At the ML-r²SCAN level, Sc3SbP (space group C2/m) (remark: without LO-TO splitting) shows a maximum zone-center phonon frequency (no LO-TO splitting) of 346 cm^-1.
At the ML-r²SCAN level, Fr3PuO4(OH)2·3H2O (space group C2/c, No. 15) (remark: without LO-TO splitting) shows a maximum zone-center phonon frequency (no LO-TO splitting) of 3655 cm^-1.
At the ML-r2SCAN+rVV10 level, scandium triiodide (ScI3) (space group R-3, No. 148) (remark: without LO-TO splitting) shows a maximum zone-center phonon frequency (no LO-TO splitting) of 255 cm^-1.
At the ML-r2SCAN+rVV10 level, Ba2ZnAs2 (space group Ibam, No. 72) (remark: without LO-TO splitting) shows a maximum zone-center phonon frequency (no LO-TO splitting) of 199 cm^-1.
At the ML-HSE level, Mg4Sn3O10 (space group C2, No. 5) (remark: without LO-TO splitting) shows a maximum zone-center phonon frequency (no LO-TO splitting) of 693 cm^-1.
At the ML-r²SCAN level, CuZn2AlS4 (space group I-42m, No. 121) (remark: without LO-TO splitting) shows a maximum zone-center phonon frequency (no LO-TO splitting) of 429 cm^-1.
According to ML-r2SCAN+U, BaMnF5 (space group C2/c, No. 15) (remark: without LO-TO splitting) has a maximum zone-center phonon frequency (no LO-TO splitting) of 607 cm^-1.
According to ML-r²SCAN, Sr5Zn2(BO3)4F2 (space group C2/c, No. 15) (remark: without LO-TO splitting) has a maximum zone-center phonon frequency (no LO-TO splitting) of 1352 cm^-1.
According to ML-r2SCAN+rVV10, C18H28FeIn14O2Se2 (space group P-1, No. 2) (remark: without LO-TO splitting) has a maximum zone-center phonon frequency (no LO-TO splitting) of 3153 cm^-1.
At the ML-r²SCAN level, UZrC2 (space group R-3m, No. 166) (remark: without LO-TO splitting) shows a maximum zone-center phonon frequency (no LO-TO splitting) of 587 cm^-1.
According to ML-r2SCAN+U, MgRu2SnO6 (space group R3, No. 146) (remark: without LO-TO splitting) has a maximum zone-center phonon frequency (no LO-TO splitting) of 650 cm^-1.
At the ML-r2SCAN+U level, Na6Sc2Cr3BiF24 (space group P6_3/mmc, No. 194) (remark: without LO-TO splitting) shows a maximum zone-center phonon frequency (no LO-TO splitting) of 653 cm^-1.
According to ML-r²SCAN, La3YNb4O16 (space group P2/c, No. 13) (remark: without LO-TO splitting) has a maximum zone-center phonon frequency (no LO-TO splitting) of 820 cm^-1.
At the ML-r²SCAN level, CaZn3O10 (space group R3m) (remark: without LO-TO splitting) shows a maximum zone-center phonon frequency (no LO-TO splitting) of 1096 cm^-1.
According to ML-r²SCAN, Li3AsP3F17 (space group P63mc) (remark: without LO-TO splitting) has a maximum zone-center phonon frequency (no LO-TO splitting) of 968 cm^-1.
According to ML-r²SCAN, LiGaSiS4 (space group I-4, No. 82) (remark: without LO-TO splitting) has a maximum zone-center phonon frequency (no LO-TO splitting) of 517 cm^-1.
At the ML-r²SCAN level, dinickel boride (Ni2B) (space group I4/mcm, No. 140) (remark: without LO-TO splitting) shows a maximum zone-center phonon frequency (no LO-TO splitting) of 539 cm^-1.
At the ML-r²SCAN level, AgCuPtS4 (space group C2/m, No. 12) (remark: without LO-TO splitting) shows a maximum zone-center phonon frequency (no LO-TO splitting) of 392 cm^-1.
According to ML-r2SCAN+U, CoCu6TcBrO12 (space group P-1, No. 2) (remark: without LO-TO splitting) has a maximum zone-center phonon frequency (no LO-TO splitting) of 746 cm^-1.
According to ML-r²SCAN, SnRu2S6 (space group P321) (remark: without LO-TO splitting) has a maximum zone-center phonon frequency (no LO-TO splitting) of 407 cm^-1.
According to ML-r²SCAN, Ir3S2O4 (space group Pnma, No. 62) (remark: without LO-TO splitting) has a maximum zone-center phonon frequency (no LO-TO splitting) of 736 cm^-1.
According to ML-r²SCAN, cesium metaphosphate (CsPO3) (space group Cmce, No. 64) (remark: without LO-TO splitting) has a maximum zone-center phonon frequency (no LO-TO splitting) of 1273 cm^-1.
According to ML-r²SCAN, Sn(BrO3)2 (space group P2_1, No. 4) (remark: without LO-TO splitting) has a maximum zone-center phonon frequency (no LO-TO splitting) of 861 cm^-1.
According to ML-r²SCAN, LiCuAg2F8 (space group C2/c) (remark: without LO-TO splitting) has a maximum zone-center phonon frequency (no LO-TO splitting) of 542 cm^-1.